Values estimated by a neural network for known or invented materials (not simulated directly).

Compound & Space group & Method & Lowest photon energy with direct absorption coefficient α$_{dir}$ ≥ 10 μm⁻¹ [eV] \\
\hline
GaVO$_4$ (gallium orthovanadate) & Pmn2$_1$ & ML-r²SCAN+U shifted to the HSE06 gap & 4.40 \\
C$_{15}$H$_{11}$BrO$_2$S & P-1 & ML-r²SCAN+rVV10 shifted to the HSE06 gap & 3.84 \\
Cr1 O24 P6 Ru2 Zn3 & P-1 & ML-r²SCAN+U shifted to the HSE06 gap & 2.03 \\
Ag2 Cl4 Li1 Na1 & I222 & ML-r²SCAN+rVV10 shifted to the HSE06 gap & 5.03 \\
F7 In2 Sc1 & Cm & ML-r²SCAN shifted to the HSE06 gap & 4.51 \\
Ge1 Mg1 Se2 & Pmc2$_1$ & ML-r²SCAN+rVV10 shifted to the HSE06 gap & 2.26 \\
Ag2 Fr2 Hf1 Se4 & C222 & ML-r²SCAN+rVV10 shifted to the HSE06 gap & 3.68 \\
C$_{11}$H$_{13}$Br$_2$N$_3$Co & P-1 & ML-r²SCAN+rVV10 shifted to the HSE06 gap & 4.99 \\